Estimates from a network trained on simulations for possibly hypothetical materials (not first-principles results):

- Sr₂Y₃Bi₉Au₅ (space group P3m1, No. 156): ML-DFT-r2SCAN shear modulus G 19 GPa
- MgCaAl₄Ga₂ (space group I-42m, No. 121): ML-DFT-r2SCAN shear modulus G 31 GPa
- IIrGe₂ (space group Pmn2₁, No. 31): ML-DFT-r2SCAN shear modulus G 39 GPa
- Rb4In4CoBi2Ir3 (space group P63/mmc): ML-DFT-r2SCAN shear modulus G 14 GPa
- K₅Ge₂ (space group R-3m, No. 166): ML-r2SCAN+rVV10 shear modulus G 6 GPa
- RuSi₃₁ (space group Cm, No. 8): ML-DFT-r2SCAN shear modulus G 67 GPa
- Li4Si (space group P213): ML-r2SCAN+rVV10 shear modulus G 21 GPa
- La2CaZn3 (space group P-3m1): ML-DFT-r2SCAN shear modulus G 25 GPa